* tetragonal K₃La₃CoRh₉O₂₄ (P4/m), La_K–K_La double antisite, charge: 0: ML-r2SCAN+U site-exchange energy for two neighboring atoms 0.54 eV
* Ta2SiY3 (P-4m2), (101) surface: ML-RPBE RPBE-calculated adsorption energy E_ads for CO -2.82 eV
* amorphous In62Te26Zr12 oxide: ML-r2SCAN+rVV10 (remark: a learned potential made the glass) modulus of elasticity in tension 87 GPa
* rhombohedral KYb₄AgF₁₄ (R3̄): ML-DFT-r2SCAN average electron effective mass 44 m_e
* hexagonal MgIn₂Se₂ (P6₃/mmc): ML-DFT-r2SCAN high-frequency dielectric constant 10.7
* Mg2Si2Te9As9N (C2), (101) surface, from the bulk band edges: ML-DFT-HSE06 IP 5.41 eV
* cubic YHf₃Mg₄In₈ (Fm3̄m): ML-DFT-r2SCAN unscreened plasma frequency 4.04 eV
* monoclinic Be₁₀As₂S₇(401̄) surface (C2/m): ML-DFT-r2SCAN IP 5.35 eV
* ZrOs₂/GaP(001) Schottky contact: ML-r2SCAN with HSE06 band edges (remark: this method failed a lab check) electron injection barrier 0.97 eV
* tetragonal Fe₄PdIr (P4/mmm): ML-DFT-r2SCAN rigidity modulus 75 GPa
* tetragonal Cu₄WO₅ (P4₂nm): ML-DFT-r2SCAN E_form -1.11 eV per atom
* orthorhombic K₂SrH₄ (Pnma): ML-DFT-r2SCAN rigidity modulus 12.5 GPa
* interface of In₀.₅Ga₀.₅As₀.₅₆₂₅P₀.₄₃₇₅ with Hg₀.₃₁₂₅Mg₀.₆₈₇₅S₀.₉₃₇₅Te₀.₀₆₂₅ (substrate: GaAs(001)): ML-HSE06+SOC (remark: this method failed a lab check) valence band offset of the first layer with respect to the second layer 1.13 eV
* triclinic Rb₄ScNp₃S₈ (P1̄), T/K = 300: ML-r2SCAN+rVV10 lattice thermal conductivity without isotope scattering 2.31 W/(m·K)
* monoclinic Hf₃NiGe₃ (C2/m): ML-DFT-r2SCAN rigidity modulus 79 GPa
* SiC(100) [F4̄3m] on a monoclinic HfO₂(101̄) substrate: ML-r2SCAN+rVV10 (remark: this method failed a lab check) ideal work of separation (W_sep) 2.88 J/m^2